At the ML-r²SCAN+rVV10 level, CuAlSeS (I212121, orthorhombic) (remark: without LO-TO splitting) shows a top zone-centre optical mode of 429 1/cm.
According to ML-HSE06, Y2O2Se (P63/mmc) has a predicted Eg of 2.99 eV.
At the ML-r2SCAN level, a (40-1)-oriented surface of Ru6BeGa4Al (C2/m, monoclinic) shows a WF of 4.72 eV.
At the ML-r2SCAN level, amorphous Zr37Si29Al23Co11 oxide (remark: a learned potential made the glass) shows an εs of 11.5.
According to ML-HSE06 with spin–orbit coupling, Si0.09375Ge0.90625/Si0.71875Ge0.28125 on Si0.75Ge0.25(001) (remark: this method failed a lab check) has a conduction-band edge of Si0.71875Ge0.28125 above that of Si0.09375Ge0.90625 of -0.28 eV.
At the ML-r2SCAN level, Sm3TaO7 (C2221) (at 300 K) shows an isotope-pure lattice thermal conductivity (LTC) of 2.83 W/(m K).
According to ML-r²SCAN+U, BaAmTiO4 (I4mm, tetragonal) has a formation energy of -3.29 eV atom⁻¹.
At the ML model of a dielectric-dependent hybrid with spin–orbit coupling level, the junction between Sr0.5Pb0.5Hf0.5Sn0.5O3 and PbGe0.5Ti0.5O3, coherently strained to (001)-oriented CaZr0.75Ti0.25O3 (remark: this method failed a lab check) shows a conduction-band edge of PbTi0.5Ge0.5O3 above that of Sr0.5Pb0.5Hf0.5Sn0.5O3 of -0.65 eV.